At the ML-r2SCAN+rVV10 level, ScSbTe3 (Pnma, #62) (absolute temperature 300 K) shows a LTC along the c-axis of 0.50 W/(m K).
At the ML-r²SCAN level, Be3C3Se (P-42m, #111) (absolute temperature 300 K) shows a LTC along the c-axis of 25.6 W/(m K).
According to ML-r²SCAN, CaZnS2 (I-42d) (at 300 K) has a LTC along the c-axis of 2.93 W/(m K).
At the ML-r2SCAN+rVV10 level, AlCdHgAsS5 (R-3, #148) (absolute temperature 300 K) shows a LTC along the c-axis of 0.56 W/(m K).
At the ML-r2SCAN+U level, Ca6Mg3Fe4Si3O19 (C2, #5) (absolute temperature 300 K) shows a LTC along the c-axis of 2.80 W/(m K).
At the ML-r2SCAN+U level, Co2(CrO4)Cl (P2_1/m, #11) (absolute temperature 300 K) shows a LTC along the c-axis of 10.2 W/(m K).
At the ML-r2SCAN+rVV10 level, RhI3 (C2/m) (at 300 K) shows a LTC along the c-axis of 1.18 W/(m K).
According to ML-r2SCAN+rVV10, LiLa2SbS5 (Pnma, #62) (absolute temperature 300 K) has a LTC along the c-axis of 0.94 W/(m K).
According to ML-r2SCAN+U+rVV10, PdSn2O6 (C2/m, #12) (absolute temperature 300 K) has a LTC along the c-axis of 30.0 W/(m K).
At the ML-r2SCAN+U level, TiNb3O6 (R-3, #148) (absolute temperature 300 K) shows a LTC along the c-axis of 12.1 W/(m K).
According to ML-r²SCAN, Ba2CaH6 (P-3m1, #164) (absolute temperature 300 K) has a LTC along the c-axis of 4.9 W/(m K).
At the ML-r2SCAN+rVV10 level, Ba2CaIn2As4 (C2/m, #12) (absolute temperature 300 K) shows a LTC along the c-axis of 1.27 W/(m K).
According to ML-r²SCAN, Al4SiC4 (P63cm) (at 300 K) has a LTC along the c-axis of 24.7 W/(m K).
According to ML-r2SCAN+rVV10, ZrS2O8 (C2/m) (at 300 K) has a LTC along the c-axis of 2.11 W/(m K).
According to ML-r2SCAN+rVV10, beryllium selenide (BeSe) (P4_2/mnm, #136) (absolute temperature 300 K) has a LTC along the c-axis of 56 W/(m K).
According to ML-r2SCAN+rVV10, Ag2AlGaTe2Se2 (C2) (at 300 K) has a LTC along the c-axis of 0.60 W/(m K).
At the ML-r²SCAN level, Ca2H3Br (P-3m1, #164) (absolute temperature 300 K) shows a LTC along the c-axis of 1.90 W/(m K).
According to ML-r²SCAN, Ba8In5P5S5Cl2 (P1) (at 300 K) has a LTC along the c-axis of 1.19 W/(m K).
According to ML-r²SCAN, Ba2Ca7Sb4P3 (C2/m, #12) (absolute temperature 300 K) has a LTC along the c-axis of 1.36 W/(m K).
At the ML-r2SCAN+U level, TmCrO3 (Pnma) (at 300 K) shows a LTC along the c-axis of 8.7 W/(m K).
At the ML-r²SCAN level, Al31VO48 (R3, #146) (absolute temperature 300 K) shows a LTC along the c-axis of 17.7 W/(m K).
At the ML-r2SCAN+rVV10 level, Ba2SrAl2As4 (C2/m, #12) (absolute temperature 300 K) shows a LTC along the c-axis of 1.82 W/(m K).
According to ML-r²SCAN, K6Cu4SiS8O2 (Cmcm, #63) (absolute temperature 300 K) has a LTC along the c-axis of 0.74 W/(m K).
At the ML-r2SCAN+U level, Ba2MnHfO6 (I4/m, #87) (absolute temperature 300 K) shows a LTC along the c-axis of 7.8 W/(m K).
According to ML-r2SCAN+U, Ra2Mo3O8 (P4/mnc, #128) (absolute temperature 300 K) has a LTC along the c-axis of 3.05 W/(m K).
According to ML-r2SCAN+U, Ac2MnGaO6 (P2_1/c, #14) (absolute temperature 300 K) has a LTC along the c-axis of 3.8 W/(m K).
At the ML-r2SCAN+rVV10 level, K4Ge2OCl10 (I4/mmm, #139) (absolute temperature 300 K) shows a LTC along the c-axis of 0.54 W/(m K).
According to ML-r2SCAN+rVV10, LaGaTe2 (Pm) (at 300 K) has a LTC along the c-axis of 2.75 W/(m K).
According to ML-r2SCAN+rVV10, RbBr (Cmcm) (at 300 K) has a LTC along the c-axis of 1.38 W/(m K).
According to ML-r²SCAN, Cr6NiGe2S14 (P3, #143) (absolute temperature 300 K) has a LTC along the c-axis of 5.4 W/(m K).
According to ML-r2SCAN+rVV10, Rb10SrRh6Br29Cl (P-1, #2) (absolute temperature 300 K) has a LTC along the c-axis of 0.341 W/(m K).
At the ML-r²SCAN level, rubidium triborate (RbB3O5) (P-1, #2) (absolute temperature 300 K) shows a LTC along the c-axis of 1.82 W/(m K).